Surrogate-model predictions

## bixbyite In2O3, mobile interstitial P carrying total charge +1
surrogate r2SCAN results
diffusion barrier: 1.41 eV

## CaF2 (Fm-3m), Y migration by the vacancy mechanism, fluorite-type, on Ca's site, paired with a vacancy of Ca, charge -1
ML-r2SCAN results
kinetic barrier to long-range diffusion: 2.77 eV

## InGaZnO4 (P2/m), K interstitial beside Si in place of one In atom, an ordered alloy
estimated HSE06 results
E_B (neutral): -0.05 eV

## CuAu-I ordered InGaAs2 (P-4m2), interstitial Co adjacent to an extra Cu atom between lattice sites, an ordered alloy
estimated HSE06 results
neutral-state association energy: -0.09 eV

## HfO2 (Pca21), W on Hf's site next to Zr on Hf's site
estimated HSE06 results
energy lowering upon pairing, W_Hf(+2) + Zr_Hf(0) → W_Hf–Zr_Hf(+2): 0.02 eV

## cubic BAs (F-43m), Ag occupying one B site next to Ca on the B sublattice
ML-estimated HSE06 results
reaction energy gain for Ag_B(+1) + Ca_B(0) → Ag_B–Ca_B(+1): 0.77 eV

## zinc-blende InP, Ge_In-Mg_In complex
surrogate HSE06 results
binding energy evaluated at the valence band's top: 0.29 eV

## 4H-SiC (P63mc), As_C-C_Si pair
ML-HSE06 results
binding energy (positive if they attract) (As_C(+1) + C_Si(0) → As_C–C_Si(+1)): 1.23 eV

## Y3Al5O12 (Ia-3d), interstitially diffusing Fe in the +2 charge state, garnet
surrogate r2SCAN results
migration barrier: 0.77 eV

## monoclinic ZrO2, Na substituting for Zr as a nearest neighbour of substitutional Mo on the Zr site
ML-estimated HSE06 results
binding energy for Mo_Zr(+1) + Na_Zr(-3) → Mo_Zr–Na_Zr(-2): 0.86 eV

## GaP, C_P with a neighbouring V_P, q = 0, zinc-blende
surrogate r2SCAN results
migration barrier: 2.66 eV

## silicon, complex of interstitial H and Co at an interstitial site at nearest-neighbour separation
ML-HSE06 results
binding energy (positive if they attract) (Fermi level at mid-gap): 0.81 eV

## AlN (P63mc), Ge_i in charge state +2, wurtzite
ML-HSE06 results
migration barrier: 1.23 eV

## zinc-blende GaAs, Ga on the As site next to Sr in place of one Ga atom
ML-HSE06 results
binding energy for all-neutral constituents: 0.98 eV

## periclase (MgO), nearest-neighbor pair of P at an O site and Na substituting for Mg
estimated HSE06 results
binding energy, neutral complex from neutral partners: 2.62 eV

## cassiterite (SnO2), F_O-Na_i complex
ML-HSE06 results
binding energy (Fermi level at the conduction band's bottom): -0.32 eV

## HfZrO4 (Pc), Ga occupying one Zr site immediately neighbouring a single F atom replacing O, an ordered alloy
estimated HSE06 results
reaction energy gain for F_O(+1) + Ga_Zr(-1) → F_O–Ga_Zr(0): 0.51 eV

## Y2O3, I_i in charge state -1, bixbyite
estimated HSE06 results
diffusion barrier: 1.53 eV

## θ-Al2O3, Sc on Al's site next to Ta on Al's site
ML-HSE06 results
binding energy when E_F lies at mid-gap: 0.09 eV

## C (Fd-3m), Sn on the C sublattice directly beside an interstitial F atom
surrogate HSE06 results
binding energy at E_F = mid-gap: 0.04 eV

## ZnSe (F-43m), Ge migration by the interstitial mechanism, zinc-blende, charge +1
ML-predicted r2SCAN results
migration energy: 0.68 eV

## ceria (CeO2) (Fm-3m), Hf on Ce's site next to Ti on Ce's site
estimated HSE06 results
remark: shallow levels aren't counted
+2/+1 level relative to the VBM: 0.71 eV

## alpha-quartz SiO2 (P3221), F interstitial as a nearest neighbour of substitutional P on the O site
ML-predicted HSE06 results
remark: shallow levels aren't counted
+4/+2 thermodynamic level (from VBM): 0.39 eV

## zircon-type HfSiO4, B on Si's site next to In on Hf's site
ML-predicted HSE06 results
fixed-charge binding energy for B_Si(+1) + In_Hf(-1) → B_Si–In_Hf(0): 1.01 eV

## tetragonal SrTiO3, W_Sr-V_Sr pair
estimated HSE06 results
remark: shallow levels aren't counted
transition level above valence band (+3/+2): 0.11 eV

## rutile GeO2, nearest-neighbor pair of a Ga_Ge substitution and substitutional cadmium on the germanium sublattice
surrogate HSE06 results
remark: shallow levels aren't counted
transition level for -1/-2 relative to the VBM: 1.31 eV

## cuprite Cu2O, molybdenum replacing a copper atom next to the oxygen vacancy
ML-estimated HSE06 results
remark: shallow levels aren't counted
energy of the +1/0 transition above the valence band top: 1.33 eV

## Sc2O3, F_i [-1], bixbyite
surrogate HSE06 results
long-range migration barrier: 1.57 eV

## bulk 2H-WSe2, magnesium at a tungsten site next to a Sr_W substitution
estimated HSE06 results
binding energy with pair and constituents neutral: 1.98 eV

## beta-Ga2O3, Mo at a Ga site next to Y at a Ga site
estimated HSE06 results
binding energy (attraction positive) for Mo_Ga(+3) + Y_Ga(0) → Mo_Ga–Y_Ga(+3): 0.02 eV

## zinc-blende CdTe, substitutional Nb on the Cd site and the B-on-Cd substitution on neighbouring sites
estimated HSE06 results
stabilization energy of the pair in B_Cd(+1) + Nb_Cd(+1) → B_Cd–Nb_Cd(+2): -0.15 eV

## zinc-blende SiGe, complex of an extra Cu atom between lattice sites and the C_Si substitutional defect at nearest-neighbour separation, an ordered alloy
surrogate HSE06 results
remark: shallow levels aren't counted
+1/0 thermodynamic level (from VBM): 0.83 eV